Values estimated by a neural network for real and hypothetical materials (not simulated directly)

Q: What does ML-r²SCAN+rVV10 give for a-Mg$_{30.3}$B$_{18.6}$O$_{36.8}$N$_{14.3}$ (remark: a learned potential made the glass)?
A: The formation energy per atom (E$_{form}$) is -2.3 eV/atom.

Q: What does ML-r²SCAN+rVV10 give for a-Hf-La-Zr-O (cation ratio Hf:La:Zr = 37:37:26) (remark: a learned potential made the glass)?
A: The formation energy per atom (E$_{form}$) is -3.8 eV/atom.

Q: What does ML-r²SCAN+rVV10 give for amorphous gallium-selenium-sulfur (4 at.% Ga, 85 at.% Se and 11 at.% S) (remark: a learned potential made the glass)?
A: The formation energy per atom (E$_{form}$) is 0.0 eV/atom.

Q: What does ML-r²SCAN+rVV10 give for a-Si-P-B-O (cation ratio Si:P:B = 69:20:11) (remark: a learned potential made the glass)?
A: The formation energy per atom (E$_{form}$) is -2.8 eV/atom.

Q: What does ML-r²SCAN+rVV10 give for a-Sr-Ge-O (cation ratio Sr:Ge = 58:42) (remark: a learned potential made the glass)?
A: The formation energy per atom (E$_{form}$) is -2.6 eV/atom.

Task: estimate the ML-r²SCAN+rVV10 result for a-(Hf$_{0.93}$Sn$_{0.07}$)O$_{2}$ (remark: a learned potential made the glass).
Answer: formation energy per atom (E$_{form}$) -3.6 eV/atom

Q: What does ML-r²SCAN+rVV10 give for amorphous In54B37Si9 oxide (remark: a learned potential made the glass)?
A: The formation energy per atom (E$_{form}$) is -2.2 eV/atom.

Task: estimate the ML-r²SCAN result for iron-nickel-silicon-boron metallic glass (76 at.% Fe, 4 at.% Ni, 7 at.% Si and 13 at.% B) (remark: a learned potential made the glass).
Answer: formation energy per atom (E$_{form}$) 0.0 eV/atom

Task: estimate the ML-r²SCAN result for nickel-aluminum metallic glass (63 at.% Ni and 37 at.% Al) (remark: a learned potential made the glass).
Answer: formation energy per atom (E$_{form}$) -0.4 eV/atom

Q: What does ML-r²SCAN+rVV10 give for amorphous silver-lutetium-antimony-selenium (19 at.% Ag, 12 at.% Lu, 14 at.% Sb and 55 at.% Se) (remark: a learned potential made the glass)?
A: The formation energy per atom (E$_{form}$) is -0.5 eV/atom.

Task: estimate the ML-r²SCAN+rVV10 result for a-Hf$_{12.5}$Si$_{11.8}$Al$_{11.4}$O$_{61}$N$_{3.2}$ (remark: a learned potential made the glass).
Answer: formation energy per atom (E$_{form}$) -3.2 eV/atom

Q: What does ML-r²SCAN+rVV10 give for a-B$_{0.164}$C$_{0.836}$:H (45 at.% H, density 2.194 g/cm³) (remark: a learned potential made the glass)?
A: The formation energy per atom (E$_{form}$) is 0.2 eV/atom.

Q: What does ML-r²SCAN+rVV10 give for amorphous zirconium-tellurium (41 at.% Zr and 59 at.% Te) (remark: a learned potential made the glass)?
A: The formation energy per atom (E$_{form}$) is -0.7 eV/atom.

Task: estimate the ML-r²SCAN+rVV10 result for a-Sn-In-Si-Al-O (cation ratio Sn:In:Si:Al = 66:15:13:6) (remark: a learned potential made the glass).
Answer: formation energy per atom (E$_{form}$) -2.0 eV/atom

Q: What does ML-r²SCAN+rVV10 give for amorphous tantalum-tellurium-selenium (14 at.% Ta, 37 at.% Te and 49 at.% Se) (remark: a learned potential made the glass)?
A: The formation energy per atom (E$_{form}$) is -0.2 eV/atom.

Q: What does ML-r²SCAN+rVV10 give for amorphous titanium-antimony-tellurium (19 at.% Ti, 34 at.% Sb and 47 at.% Te) (remark: a learned potential made the glass)?
A: The formation energy per atom (E$_{form}$) is -0.2 eV/atom.

Task: estimate the ML-r²SCAN+rVV10 result for amorphous As59Zn23Sn10Hf8 oxide (remark: a learned potential made the glass).
Answer: formation energy per atom (E$_{form}$) -1.8 eV/atom

Q: What does ML-r²SCAN+rVV10 give for a-Y-K-Mg-O (cation ratio Y:K:Mg = 55:23:22) (remark: a learned potential made the glass)?
A: The formation energy per atom (E$_{form}$) is -3.3 eV/atom.

Task: estimate the ML-r²SCAN+rVV10 result for a-Ti-La-Zr-Ge-O (cation ratio Ti:La:Zr:Ge = 50:18:17:15) (remark: a learned potential made the glass).
Answer: formation energy per atom (E$_{form}$) -3.2 eV/atom

Task: estimate the ML-r²SCAN+rVV10 result for amorphous Si65Al21Zr14 oxynitride with 23% N (remark: a learned potential made the glass).
Answer: formation energy per atom (E$_{form}$) -2.6 eV/atom

Q: What does ML-r²SCAN+rVV10 give for amorphous Hf75Ta20Ti5 oxide (remark: a learned potential made the glass)?
A: The formation energy per atom (E$_{form}$) is -3.6 eV/atom.

Task: estimate the ML-r²SCAN result for cobalt-niobium-boron metallic glass (57 at.% Co, 13 at.% Nb and 30 at.% B) (remark: a learned potential made the glass).
Answer: formation energy per atom (E$_{form}$) -0.1 eV/atom

Q: What does ML-r²SCAN give for cobalt-hafnium-phosphorus metallic glass (78 at.% Co, 7 at.% Hf and 15 at.% P) (remark: a learned potential made the glass)?
A: The formation energy per atom (E$_{form}$) is -0.1 eV/atom.

Task: estimate the ML-r²SCAN+rVV10 result for amorphous Hf60In40 oxide (remark: a learned potential made the glass).
Answer: formation energy per atom (E$_{form}$) -3.0 eV/atom

Q: What does ML-r²SCAN+rVV10 give for a-In-Ga-Hf-Zn-O (cation ratio In:Ga:Hf:Zn = 54:22:14:10) (remark: a learned potential made the glass)?
A: The formation energy per atom (E$_{form}$) is -2.1 eV/atom.

Task: estimate the ML-r²SCAN+rVV10 result for amorphous Nb84Mg9Ga7 oxide (remark: a learned potential made the glass).
Answer: formation energy per atom (E$_{form}$) -2.8 eV/atom

Q: What does ML-r²SCAN+rVV10 give for amorphous Al44Ta37Co19 oxide (remark: a learned potential made the glass)?
A: The formation energy per atom (E$_{form}$) is -2.9 eV/atom.

Task: estimate the ML-r²SCAN result for tantalum-nickel-silicon-boron metallic glass (64 at.% Ta, 7 at.% Ni, 18 at.% Si and 11 at.% B) (remark: a learned potential made the glass).
Answer: formation energy per atom (E$_{form}$) -0.2 eV/atom

Task: estimate the ML-r²SCAN+rVV10 result for a-Hf$_{35.3}$Na$_{4.4}$O$_{35.6}$N$_{24.7}$ (remark: a learned potential made the glass).
Answer: formation energy per atom (E$_{form}$) -2.8 eV/atom

Task: estimate the ML-r²SCAN+rVV10 result for amorphous B47Se28Bi25 oxide (remark: a learned potential made the glass).
Answer: formation energy per atom (E$_{form}$) -1.8 eV/atom

Task: estimate the ML-r²SCAN result for amorphous Fe42Co40P13B5 (remark: a learned potential made the glass).
Answer: formation energy per atom (E$_{form}$) -0.1 eV/atom

Q: What does ML-r²SCAN+rVV10 give for amorphous Hf56Zr28La9Ti7 oxide (remark: a learned potential made the glass)?
A: The formation energy per atom (E$_{form}$) is -3.7 eV/atom.